ML estimates for real and hypothetical materials (not calculations):

According to ML-r2SCAN with hybrid band edges, the a-Er0.7Sr0.3O1.35/silicon interface (remark: a learned potential made the glass; this method failed a lab check; 4f levels left out) has an electron barrier of 1.39 eV.

According to ML-r2SCAN with HSE06 band edges, Zr incorporated on the Lu sublattice in YLuO3 (space group Pnma) (in the growth that favours it most) (remark: further charges may be stable) has a formation energy with Fermi level in mid gap of -0.88 eV.

At the ML-HSE06 level, the (111) surface of KBa2VO5 (space group I4/mcm) (from the bulk band edges) shows an ionization energy of 3.93 eV.

According to ML-r2SCAN with HSE06's shift, a-Si0.91Ta0.09Ox (remark: a learned potential made the glass; this method failed a lab check) has a predicted Tauc gap of 6.06 eV.